Q: What does ML-r2SCAN give for Sc<sub>4</sub>Au<sub>2</sub>N [I4/mmm, No. 139]?
A: The r.m.s. Fermi speed is 2.48 ×10⁵ m/s.